Output of a DFT surrogate for known or invented materials.

Zn2Al3CoO8 (space group Pnnm) by ML-r2SCAN+U and HSE06 -> static k value 8.4
(1 0 0)-oriented YSbBr₆ surface (space group P4₂/mnm, #136) by ML-r2SCAN+rVV10 -> ionisation energy 7.00 eV
LaNa₃Te₃ (space group Ama2, #40) by ML-r²SCAN -> rigidity modulus 12.7 GPa
Al2Zn3S13 (space group P-31c) by ML-r2SCAN and r2SCAN+rVV10 -> static k value 9.2
α-W, Si in dilute solid solution by ML-r²SCAN -> heat of solution with respect to the pure elemental solute 0.53 eV
CaScNi₂B₂Pd₂ (space group P4/mmm, #123) by ML-r²SCAN -> rigidity modulus 55 GPa
Ba(110) on LiNbO3(11−20) (lithium niobate structure) by ML-r2SCAN+rVV10 with HSE06 band edges -> Ec − EF at the interface 0.42 eV
Ge₂P (space group Cm, #8) by ML-r2SCAN+rVV10 -> effective mass of holes 0.323 m0
ScB12 on 6H-SiC(0001) by ML-r²SCAN -> interface energy E_int 1.36 J m-2
CuLi₂P₂O₇ (space group C2/c, #15) by ML-r²SCAN (remark: without LO-TO splitting) -> highest-frequency Γ mode without LO–TO splitting 1199 cm⁻¹
Cu₂Sc₇Y₂S₆ (space group Cmcm, #63) by ML-r²SCAN -> K0 97 GPa
Cu₂Ni₃Ge (space group Cmmm, #65) by ML-r²SCAN -> heat of formation -0.11 eV atom⁻¹